Q: What does ML-r2SCAN give for Al2Au6Zr [P-3m1]?
A: The plasma energy ħω_p is 4.80 eV.

Task: estimate the ML-r2SCAN result for IrLaSr6Ba2 [Immm].
Answer: plasma energy ħω_p 1.65 eV

Q: What does ML-r2SCAN give for PbScB4 [Immm]?
A: The plasma energy ħω_p is 4.91 eV.

Task: estimate the ML-r2SCAN result for Zn2Fe2Ni5 [C2/m].
Answer: plasma energy ħω_p 5.15 eV